* orthorhombic Cd4KP3(010) in Cmcm, no. 63: ML-r2SCAN meta-GGA ionization energy 3.50 eV
* Co with Be in solid solution (600 K): ML-r2SCAN meta-GGA grain boundary segregation free energy -0.32 eV
* monolayer SnSe contacted by Pb (100): ML-r²SCAN+rVV10 with HSE06 band edges (remark: this method failed a lab check) electron Schottky barrier 0.65 eV
* junction between Hg0.6875Zn0.3125S0.6875Te0.3125 and Hg0.125Mg0.875S0.25Se0.4375Te0.3125, strained to ZnTe (001): ML-HSE06 with spin–orbit coupling (remark: this method failed a lab check) valence band discontinuity ΔE_v (positive if higher in Hg0.6875Zn0.3125S0.6875Te0.3125) 0.58 eV
* Mg2Cu on InAlAs2(001): ML-r²SCAN with HSE06 band edges (remark: this method failed a lab check) electron Schottky barrier 0.34 eV
* monolayer GaSe contacted by W (100): ML-r²SCAN+rVV10 with HSE06 band edges (remark: this method failed a lab check) electron Schottky barrier 1.70 eV
* junction between In0.375Ga0.625As0.0625Sb0.9375 and In0.375Al0.625As0.8125P0.1875, strained to In0.5625Ga0.4375As (001): ML-HSE06 with spin–orbit coupling (remark: this method failed a lab check) valence band discontinuity ΔE_v (positive if higher in In0.375Ga0.625As0.0625Sb0.9375) 1.26 eV
* Nb3Pt contact to CdZnTe2 (110): ML-r2SCAN meta-GGA specific interface energy γ_i 1.05 J/m^2
* monoclinic KP4 in C2/m, no. 12: ML-r2SCAN meta-GGA ε_∞ 6.13
* crystalline V3Mo/a-HfO2 interface: ML-r2SCAN meta-GGA (remark: a learned potential made the glass) work per unit area to separate the interface without relaxation 3.41 J/m^2
* CdSbS2Cl in Pnma, Li on Cd's site: ML-r²SCAN with HSE06 band edges (remark: further charges may be stable) (0/-) CTL above the VBM 0.22 eV
* orthorhombic WIn2O6 in P212121, no. 19, oxygen monovacancy: ML-r²SCAN with HSE06 band edges (remark: further charges may be stable) (+/0) CTL above the VBM 3.48 eV
* cubic Ga8SbAs7 in F-43m, no. 216: ML-r2SCAN meta-GGA ε(0) 14.4
* junction between In0.6875Al0.3125As and GaSb, strained to InP (001): ML-HSE06 with spin–orbit coupling (remark: this method failed a lab check) conduction band discontinuity ΔE_c (positive if higher in GaSb) 0.62 eV
* trigonal Ca2SrP2 in P-3m1, no. 164, phosphorus-site silicon: an ML model of the study of a defect (r²SCAN, against HSE06's band edges, with one trapped carrier's self-interaction removed) (remark: further charges may be stable) defect formation energy E_f (E_F at midgap, most favorable chemical potentials) 1.19 eV
* non-crystalline S0.5As0.3Te0.11Sb0.09: an ML model of a learned potential density (d) 3.69 g/cm3
* a-Si21.6P7.6Al2.7Li1.3O66.8: ML-r²SCAN with HSE06's shift (remark: a learned potential made the glass; this method failed a lab check) estimated Tauc gap energy E_T 7.62 eV
* rhombohedral Ti4Mg3O8 in R-3m, no. 166: ML-r²SCAN+U formation energy from the elements -2.93 eV/atom
* Pd (001)/NbC (001) (rock salt structure): ML-r²SCAN+rVV10 (remark: this method failed a lab check) W_sep 3.24 J/m^2
* non-crystalline silicon zirconium oxynitride (Si0.63Zr0.37O1.106N0.596): ML-r²SCAN with HSE06's shift (remark: a learned potential made the glass; this method failed a lab check) estimated Tauc gap energy E_T 3.89 eV
* orthorhombic AgNaRbP in Cmmm, no. 65: ML-r²SCAN+rVV10 (remark: without LO-TO splitting) maximum zone-center phonon frequency (no LO-TO splitting) 303 cm-1
* tetragonal LaSeF in P4/nmm, no. 129, F_Se + Se_F antisite pair, charge: 0: ML-r2SCAN meta-GGA formation energy of a close antisite pair 2.59 eV
* Pt (001)/Na2O (110) (antifluorite structure): ML-r²SCAN+rVV10 with HSE06 band edges electron Schottky barrier 1.25 eV
* monoclinic Tc2Cu6NbGe6 in Cm, no. 8: ML-r2SCAN meta-GGA bulk modulus 140 GPa
* rhombohedral Ti4CoBi3O14 in R-3m, no. 166: ML-r²SCAN+U CBM effective mass 2.55 mₑ
* CuSbTeS in Pnma, Te on Cu's site: ML-HSE06 hybrid DFT (remark: further charges may be stable) (+/0) CTL above the VBM 0.77 eV
* junction between GaAs0.75Sb0.25 and AlAs0.1875Sb0.8125, strained to InP (001): ML-HSE06 with spin–orbit coupling (remark: this method failed a lab check) valence band discontinuity ΔE_v (positive if higher in GaAs0.75Sb0.25) 0.05 eV
* monoclinic SnPbO3 in C2/m, no. 12: ML-r2SCAN meta-GGA r2SCAN-calculated ε_inf 4.82
* orthorhombic GaIr2Sc6 in Immm, no. 71: ML-r2SCAN meta-GGA formation energy from the elements -0.72 eV/atom
* bilayer AcPSe4: ML-r²SCAN+rVV10 (remark: this method failed a lab check) work of separation W_sep 0.256 J/m^2
* orthorhombic W3MoCu4N8O4 in Cmce, no. 64: ML-r2SCAN meta-GGA effective hole mass 2.07 mₑ
* Ba3TeSe2 in P-3m1: ML-HSE06 hybrid DFT estimated band gap 2.40 eV